Estimated by a model fitted to DFT

1. bulk hexagonal BN, B substituting for N paired with substitutional F on the N sublattice: ML-HSE06 binding energy (positive if they attract) (Fermi level at mid-gap) 2.33 eV
2. wurtzite AlN in P63mc, substitutional W on the Al site immediately neighbouring substitutional Ti on the Al site: surrogate HSE06 complex binding energy for total charge -2 0.5 eV
3. HfSiO4 in I41/amd, In substituting for Hf next to substitutional Lu on the Hf site: ML-predicted HSE06 binding energy (positive if they attract) (In_Hf(-1) + Lu_Hf(-1) → In_Hf–Lu_Hf(-2)) -0.33 eV
4. monoclinic ZrO2, Ta at a Zr site beside Sr at a Zr site: ML-predicted HSE06 binding energy (positive if they attract) (between neutral defects) 3.42 eV
5. β-Ga2O3, Be on Ga's site next to P on O's site: ML-estimated HSE06 equilibrium binding energy at mid-gap 1.59 eV
6. MgO in Fm-3m, Ni at a Mg site beside Ga substituting for Mg: estimated HSE06 binding energy (attraction positive) for Ga_Mg(+1) + Ni_Mg(-1) → Ga_Mg–Ni_Mg(0) 0.55 eV
7. zinc-blende GaAs in F-43m, first-neighbour pair formed by a single Se atom replacing As and the F-on-As substitution: ML-HSE06 neutral complex dissociation energy 0.48 eV
8. cubic Sc2O3 in Ia-3, magnesium on the scandium site paired with selenium on the oxygen site: ML-HSE06 charge-neutral pair binding energy 1.7 eV
9. α-quartz SiO2 in P3221, nearest-neighbor pair of a Si interstitial and substitutional Mg on the Si sublattice: ML-estimated HSE06 energy gain upon Mg_Si(-2) + Si_i(+2) → Mg_Si–Si_i(0) 4.65 eV
10. α-Al2O3, Mg_Al substitution next to silicon replacing an oxygen atom: ML-HSE06 stabilization energy of the pair in Mg_Al(-1) + Si_O(+2) → Mg_Al–Si_O(+1) 1.32 eV
11. 3C-SiC, substitutional Nb on the C sublattice paired with a S atom occupying a Si site: ML-estimated HSE06 binding energy of the neutral pair 1.59 eV
12. wurtzite GaN, F at an interstitial site and the Sr_Ga substitutional defect side by side: estimated HSE06 neutral complex dissociation energy 1.4 eV
13. monoclinic HfO2, interstitial Be next to interstitial O: surrogate HSE06 reaction energy gain for Be_i(+2) + O_i(0) → Be_i–O_i(+2) 0.2 eV
14. Hf0.5Zr0.5O2 in hafnia's polar orthorhombic form, with Hf and Zr in alternate (001) planes, first-neighbour pair formed by one Cd atom in place of a host Hf atom and S occupying one O site: ML-HSE06 complex binding energy for total charge -4 0.74 eV
15. InGaZnO4 in P2/m, complex of Al substituting for In and a missing O atom, an ordered alloy: ML-estimated HSE06 binding energy for Al_In(0) + v_O(0) → Al_In–v_O(0) -0.18 eV
16. rhombohedral LaAlO3 in R-3c, Be_Al-V_Al pair: ML-estimated HSE06 binding energy with pair and constituents neutral 0.81 eV
17. ceria (ceric oxide), Sn atom occupying a Ce lattice site paired with interstitial vanadium: ML-predicted HSE06 pair binding energy (EF at midgap, positive if bound) 0.76 eV
18. SiGe, ordered as zinc blende (the real alloy is random), P on the Ge sublattice with B occupying one Si site as its nearest neighbour: ML-HSE06 equilibrium binding energy at the conduction band's bottom 0.3 eV
19. diamond, extra F atom between lattice sites and Si substituting for C side by side: ML-estimated HSE06 reaction energy gain for Si_C(0) + F_i(-1) + h⁺ → Si_C–F_i(0) 0.55 eV
20. hexagonal La2O3, Br_O-Hf_La pair: ML-predicted HSE06 complex binding energy, Br_O(+1) + Hf_La(+1) → Br_O–Hf_La(+2) 0.47 eV
21. sphalerite ZnTe, Ag_Zn-V_Zn complex: estimated HSE06 fixed-charge binding energy (q = -1) 0.31 eV
22. zinc-blende BAs, Be on B's site next to Mg on B's site: estimated HSE06 binding energy for all-neutral constituents 0.18 eV
23. zinc-blende GaSb, complex of O occupying one Sb site and the Na interstitial at nearest-neighbour separation: ML-estimated HSE06 stabilization energy of the pair in O_Sb(-1) + Na_i(+1) → O_Sb–Na_i(0) 0.75 eV
24. hexagonal GeO2, Ti on Ge's site next to Y on Ge's site: ML-estimated HSE06 binding energy (positive if they attract) (Ti_Ge(0) + Y_Ge(-1) → Ti_Ge–Y_Ge(-1)) 0.14 eV
25. β-Si3N4, single Y atom replacing Si directly beside a single Si vacancy: ML-estimated HSE06 energy gain upon Y_Si(-1) + v_Si(-4) → Y_Si–v_Si(-5) -0.86 eV
26. rutile SnO2, single O vacancy adjacent to Ge at a site normally held by Sn: ML-estimated HSE06 binding energy (positive if they attract) (between neutral defects) 0.4 eV
27. litharge-type SnO, N_O-P_Sn pair: surrogate HSE06 E_B (neutral) 1.21 eV
28. 2H-MoS2 in P63/mmc, carbon on the sulfur site paired with lanthanum at a molybdenum site: ML-estimated HSE06 binding energy (positive if they attract) (C_S(0) + La_Mo(-1) → C_S–La_Mo(-1)) 0.67 eV
29. Si2N2O in Cmc21, B atom occupying a Si site paired with Ga at an O site: surrogate HSE06 energy lowering upon pairing, B_Si(-1) + Ga_O(-3) → B_Si–Ga_O(-4) -1.34 eV
30. wurtzite ZnO, arsenic atom occupying an oxygen site next to a sodium atom occupying a zinc site: surrogate HSE06 complex binding energy for total charge +3 3.22 eV
31. zinc-blende CdTe in F-43m, nearest-neighbor pair of Sn at a Cd site and substitutional P on the Te sublattice: ML-predicted HSE06 complex binding energy for total charge -1 0.42 eV
32. anatase TiO2, substitutional Al on the Ti sublattice paired with a Fe atom occupying a Ti site: surrogate HSE06 pair binding energy for a Fermi level at the conduction band's bottom -0.1 eV